# A fitted model's guesses

compound & symmetry & case & functional & wave-like tunneling share of κ$_{L}$ in percent \\
\hline
ScPaVO6 & P42nm & at 300 K & ML-r²SCAN+U & 14.2 \\
Mg1 Mo1 O4 & No. 13 & at 300 K & ML-r²SCAN & 7.1 \\
La3AgO6 & P2/m & at 300 K & ML-r²SCAN & 8.1 \\
MgWO4 & I41/a & at 300 K & ML-r²SCAN & 17.6 \\
B2 O1 & No. 191 & at 300 K & ML-r²SCAN & 0.2 \\
Mg1 Mn3 O14 P4 & No. 14 & at 300 K & ML-r²SCAN+U & 21.3 \\
Ag2 As1 P1 S4 & No. 1 & at 300 K & ML-r²SCAN+rVV10 & 12.6 \\
Al1 B1 N2 & No. 26 & at 300 K & ML-r²SCAN & 0.0 \\
Cd2PdPuO6 & Cm & at 300 K & ML-r²SCAN & 8.5 \\
Cr3 O12 Rb2 Te1 & No. 159 & at 300 K & ML-r²SCAN & 42.0 \\
F1 O4 Sc1 Sr3 & No. 129 & at 300 K & ML-r²SCAN & 29.9 \\
Ca2TeO5 & P21/c & at 300 K & ML-r²SCAN & 16.0 \\
Ba2 Mo1 N3 & No. 2 & at 300 K & ML-r²SCAN & 6.8 \\
Ca4 Ge1 S5 & No. 79 & at 300 K & ML-r²SCAN & 19.2 \\
Ag1 Cd1 Ga1 S3 & No. 160 & at 300 K & ML-r²SCAN+rVV10 & 7.5 \\
K1 Mg2 S2 Se1 & No. 1 & at 300 K & ML-r²SCAN+rVV10 & 10.1 \\
As2 Cu4 O9 & No. 6 & at 300 K & ML-r²SCAN & 31.1 \\
F2 H1 O1 Tl1 & No. 5 & at 300 K & ML-r²SCAN & 15.8 \\
CaMg2As2 & P-3m1 & at 300 K & ML-r²SCAN & 1.3 \\
B2 C2 Mg1 & No. 140 & at 300 K & ML-r²SCAN & 1.2 \\
Mg1 O6 Sn1 Te1 & No. 15 & at 300 K & ML-r²SCAN+U & 4.5 \\
Al1 In1 O4 Sr1 & No. 62 & at 300 K & ML-r²SCAN & 6.1 \\
B1 H1 Hg1 S1 & No. 160 & at 300 K & ML-r²SCAN+rVV10 & 3.1 \\
Ag1 Al1 Cd1 S3 & No. 8 & at 300 K & ML-r²SCAN+rVV10 & 7.2 \\
Bi2 O6 Sr1 Zr1 & No. 146 & at 300 K & ML-r²SCAN & 30.8 \\
F1 Ga1 O1 & No. 166 & at 300 K & ML-r²SCAN & 3.9 \\
Bi5 Cl2 Ga1 Gd2 O11 & No. 2 & at 300 K & ML-r²SCAN & 24.4 \\
Al11 O17 V1 & No. 194 & at 300 K & ML-r²SCAN & 9.0 \\
Ba1 O4 Y2 & No. 63 & at 300 K & ML-r²SCAN & 4.6 \\
B6 P1 & No. 166 & at 300 K & ML-r²SCAN & 0.0 \\
Ba3MgSb2O9 & P-3m1 & at 300 K & ML-r²SCAN+U & 6.8 \\
Ga1 K1 S2 & No. 12 & at 300 K & ML-r²SCAN+rVV10 & 13.9 \\